Estimates from a network trained on simulations:

## Sn3IrTb (I4mm)
ML-r2SCAN results
opaque-surface solar absorptance α_sol: 42 %

## ScInAl5 (P4/mmm)
ML-r2SCAN results
DFT+SOC formation energy: -0.2 eV per atom